# Surrogate-model predictions (not simulated directly)

Calculations on amorphous Si$_{0.75}$Al$_{0.25}$O$_{0.116}$N$_{1.173}$ with ML-r2SCAN+rVV10 (remark: a learned potential made the glass) yield a ρ of 3.04 g/cm^3.
Calculations on Al0.4375Ga0.5625As/Ge0.875Sn0.125 on Si0.03125Ge0.84375Sn0.125(001) with ML-HSE06+SOC (remark: this method failed a lab check) yield a band offset CBM(Ge$_{0.875}$Sn$_{0.125}$) − CBM(Al$_{0.4375}$Ga$_{0.5625}$As) of -0.45 eV.